Surrogate-model predictions

At the surrogate r2SCAN+rVV10 level, BaPd(010) on a Fe(110) substrate shows an ideal work of separation of 1.4 J/m².
According to surrogate r2SCAN+rVV10, F-43m AgI(100) on Pnnm RuSb2(110) has an ideal work of separation of 0.56 J/m².
According to surrogate r2SCAN+rVV10, TiAl(101) on MoSi2(001) (molybdenum disilicide structure) (remark: this method has passed no lab check, and failed one on pairs that react) has an ideal work of separation of 3.54 J/m².
According to surrogate r2SCAN+rVV10, P63/mmc Ti3Al(0001) on R-3 In6WO12(0001) (remark: this method failed a lab check: work of separation) has an ideal work of separation of 3.63 J/m².
According to surrogate r2SCAN+rVV10, tetragonal ZrO2(001) on a SiS2(010) substrate has an ideal work of separation of 0.22 J/m².
At the surrogate r2SCAN+rVV10 level, Y(0001) on CaTiO3(001) (orthorhombic perovskite structure) (remark: this method failed a lab check: a work of adhesion's change between two substrates) shows an ideal work of separation of 2.24 J/m².
At the surrogate r2SCAN+rVV10 level, Cmc21 K2S3(100) on Pm-3m UO3(110) shows an ideal work of separation of 0.96 J/m².
According to surrogate r2SCAN+rVV10, Er(0001) on an YNiSb(110) substrate (remark: this method failed a lab check: work of separation) has an ideal work of separation of 2.42 J/m².
At the surrogate r2SCAN+rVV10 level, LaSe(100) on a ThOTe(001) substrate (remark: this method failed a lab check: work of separation) shows an ideal work of separation of 0.93 J/m².
According to surrogate r2SCAN+rVV10, LiCoO2(10-14) on a RuTe2(100) substrate has an ideal work of separation of 0.64 J/m².
At the surrogate r2SCAN+rVV10 level, TaB2(10-12) on a Hg3S2Cl2(100) substrate (remark: this method failed a lab check: work of separation) shows an ideal work of separation of 2.26 J/m².
At the surrogate r2SCAN+rVV10 level, FePt(101) on a Ge(111) substrate (remark: this method failed a lab check: work of separation) shows an ideal work of separation of 2.17 J/m².
According to surrogate r2SCAN+rVV10, P21/m ZrS3(001) on R-3c RhF3(01-12) has an ideal work of separation of 0.48 J/m².
At the surrogate r2SCAN+rVV10 level, Ni3P(101) on an AlTaO4(010) substrate (remark: this method failed a lab check: work of separation) shows an ideal work of separation of 1.26 J/m².
At the surrogate r2SCAN+rVV10 level, I41md NbAs(001) on Fd-3m Bi2Ir2O7(100) shows an ideal work of separation of 3.44 J/m².
At the surrogate r2SCAN+rVV10 level, AuSn4(010) on a PbS(100) substrate (remark: this method failed a lab check: work of separation) shows an ideal work of separation of 0.48 J/m².